* rhombohedral CaPoO₃ (R3̄): ML-r2SCAN sum of IR intensities 4473 km/mol
* orthorhombic Sm₂NiO₄ (Cmce): ML-r2SCAN+U shifted to the HSE06 gap V-number 32.2